Estimates for ideal, clean interfaces

Compound; Method; Remark; Interfacial work of separation [J m⁻²]
Fm-3m YB12(100) on I4/mmm Sr4P2O(001); ML-r2SCAN+rVV10; this method failed a lab check: work of separation; 1.23
NiB(010)/Ir(100) junction; ML-r2SCAN+rVV10; -; 4.37
BeTe(111)B/KTbS2(0001) junction; ML-r2SCAN+rVV10; -; 0.55
Ta(100)/ScVO4(101) junction; ML-r2SCAN+rVV10; this method failed a lab check: work of separation; 2.42
Bi4Ge3O12(110)/Lu2O3(110) junction; ML-r2SCAN+rVV10; -; 2.06
Gd2BiO2(001)/Pd3Sn(100) junction; ML-r2SCAN+rVV10; -; 3.47
NiGe(001)/RbLaO2(10-14) junction; ML-r2SCAN+rVV10; this method failed a lab check: work of separation; 0.98
Bi12SiO20(100)/K2PtCl4(001) junction; ML-r2SCAN+rVV10; -; 0.6